Learned estimates of DFT results (not calculations):

1. AgLiH2Br8 (space group P-1): ML-r²SCAN+rVV10 electron effective mass 1.3 m_e
2. Ni6Al3Hf6Na3Sb3As (space group I-42d, No. 122): ML-r²SCAN electron effective mass 0.8 m_e
3. Ag3Y3TeS8 (space group R-3m, No. 166): ML-r²SCAN electron effective mass 0.5 m_e
4. CdAgRbCl6 (space group P312, No. 149): ML-r²SCAN electron effective mass 10 m_e
5. MgSn2F16Bi2 (space group Pbam, No. 55): ML-r²SCAN+rVV10 electron effective mass 1.0 m_e
6. CaBaAsBr (space group R3m, No. 160): ML-r²SCAN+rVV10 electron effective mass 0.5 m_e
7. AgFrTeO3 (space group Iba2, No. 45): ML-r²SCAN+rVV10 electron effective mass 1.1 m_e
8. HfFe2Ge (space group Fm-3m, No. 225): ML-r²SCAN+rVV10 electron effective mass 2.0 m_e
9. Pa2O5 (space group Cm, No. 8): ML-r²SCAN electron effective mass 11 m_e
10. BaZnSbTe4 (space group C2): ML-r²SCAN+rVV10 electron effective mass 0.5 m_e
11. AgSrPSe4 (space group Ama2): ML-r²SCAN+rVV10 electron effective mass 0.6 m_e
12. In4HgAs4Te (space group R3m, No. 160): ML-HSE06 with spin–orbit coupling electron effective mass 0.05 m_e
13. Ba4LaYGa2Se10 (space group P4/mmm): ML-r²SCAN electron effective mass 0.3 m_e
14. C3H7ClOSn (space group P21/c, No. 14): ML-r²SCAN+rVV10 electron effective mass 1.6 m_e
15. GaLa4SbS9 (space group Aea2, No. 41): ML-r²SCAN electron effective mass 3 m_e
16. C4H12InN (space group P4/nmm, No. 129): ML-r²SCAN+rVV10 electron effective mass 1.0 m_e
17. Au2LiNaN24 (space group C2/c, No. 15): ML-r²SCAN electron effective mass 4 m_e
18. La3NO3 (space group R-3): ML-r²SCAN electron effective mass 0.8 m_e
19. GaZn2MgN3 (space group P63mc, No. 186): ML-r²SCAN electron effective mass 0.14 m_e
20. CdBiFrCl6 (space group P312, No. 149): ML-r²SCAN+rVV10 electron effective mass 1.4 m_e
21. MoO8P2 (space group C2/m, No. 12): ML-r²SCAN+rVV10 electron effective mass 1.5 m_e
22. CeCsTe4 (space group P4/nbm, No. 125): ML-r²SCAN+rVV10 electron effective mass 1.6 m_e
23. GeV3O8 (space group P1, No. 1): ML-r²SCAN+U electron effective mass 5 m_e
24. Cd2Pt3O8 (space group C2/m, No. 12): ML-r²SCAN electron effective mass 1.2 m_e